| Crystal | Symmetry | Method | Estimated band gap [eV] |
|---|---|---|---|
| C22H16CoN14S2 | P-1 | ML-HSE06 | 3.35 |
| Ba2(GeN2)BrCl | Cm | ML-HSE06 | 3.60 |